Surrogate-model predictions

wurtzite GaN in P63mc, Y on Ga's site next to interstitial Li / estimated HSE06 hybrid DFT / binding energy (> 0 is attractive) for Y_Ga⁰ + Liᵢ⁺ ⇌ (Y_Ga-Liᵢ)⁺ 0.11 eV
Ge (germanium), Mg_Ge–V_Ge / ML-HSE06 hybrid DFT / binding energy (> 0 is attractive) for Mg_Ge²⁻ + V_Ge⁰ + h⁺ ⇌ (Mg_Ge-V_Ge)⁻ 1.68 eV
low quartz (silicon(IV) oxide), F_O–Kᵢ / ML-predicted HSE06 hybrid DFT / binding energy (> 0 is attractive) for F_O⁻ + Kᵢ⁺ ⇌ (F_O-Kᵢ)⁰ 1.78 eV
diamond (carbon), F_C–Hᵢ / surrogate HSE06 hybrid DFT / binding energy (> 0 is attractive) for F_C⁺ + Hᵢ⁰ ⇌ (F_C-Hᵢ)⁺ 4.07 eV
4H-carborundum, Hᵢ–Mnᵢ / surrogate HSE06 hybrid DFT / binding energy (> 0 is attractive) for Hᵢ⁻ + Mnᵢ⁰ ⇌ (Hᵢ-Mnᵢ)⁻ 0.74 eV
α-Al2O3 in R-3c, C on O's site next to interstitial O / surrogate HSE06 hybrid DFT / binding energy (> 0 is attractive) for C_O³⁺ + Oᵢ⁰ ⇌ (C_O-Oᵢ)³⁺ 3.62 eV
β-Ga2O3 in C2/m, interstitial C next to interstitial N / ML-estimated HSE06 hybrid DFT / binding energy (> 0 is attractive) for Cᵢ²⁺ + Nᵢ⁺ ⇌ (Cᵢ-Nᵢ)³⁺ 0.06 eV
monoclinic ZrO2 in P21/c, Si on Zr's site next to interstitial Co / ML-estimated HSE06 hybrid DFT / binding energy (> 0 is attractive) for Si_Zr²⁻ + Coᵢ⁰ ⇌ (Si_Zr-Coᵢ)²⁻ 1.12 eV
zinc-blende ZnS in F-43m, B on Zn's site next to Na on Zn's site / estimated HSE06 hybrid DFT / binding energy (> 0 is attractive) for neutral pair from neutral constituents 4.02 eV
ordered Hf₀.₅Zr₀.₅O₂ in Pc, Cu_Zr–Y_Hf, atomically ordered alloy / ML-estimated HSE06 hybrid DFT / binding energy (> 0 is attractive) for Cu_Zr⁻ + Y_Hf⁻ ⇌ (Cu_Zr-Y_Hf)²⁻ 0.23 eV
hafnon (hafnium(IV) silicate), complex of Si-site Mg and the vanadium interstitial / surrogate HSE06 hybrid DFT / binding energy (> 0 is attractive) for Mg_Si²⁻ + vanadiumᵢ³⁺ ⇌ (Mg_Si-vanadiumᵢ)⁺ 3.37 eV
cubic yttrium sesquioxide, B_Y–Na_Y / surrogate HSE06 hybrid DFT / binding energy (> 0 is attractive) for B_Y⁰ + Na_Y⁻ ⇌ (B_Y-Na_Y)⁻ 0.87 eV
cubic Sc2O3 in Ia-3, Cd on Sc's site next to interstitial Fe / ML-estimated HSE06 hybrid DFT / binding energy (> 0 is attractive) for Cd_Sc⁰ + Feᵢ³⁺ ⇌ (Cd_Sc-Feᵢ)³⁺ 0.49 eV
InP (indium monophosphide), Ga_In–V_In / ML-estimated HSE06 hybrid DFT / binding energy (> 0 is attractive) for Ga_In⁰ + V_In²⁻ ⇌ (Ga_In-V_In)²⁻ 0.08 eV
rhombohedral lanthanum aluminium oxide, In_La–Hᵢ / ML-predicted HSE06 hybrid DFT / binding energy (> 0 is attractive) for In_La⁺ + Hᵢ⁺ ⇌ (In_La-Hᵢ)²⁺ 0.23 eV
molybdenite (moly disulfide) in P6₃/mmc, Se_S–Sr_Mo / surrogate HSE06 hybrid DFT / binding energy (> 0 is attractive) for Se_S⁰ + Sr_Mo²⁻ ⇌ (Se_S-Sr_Mo)²⁻ -0.08 eV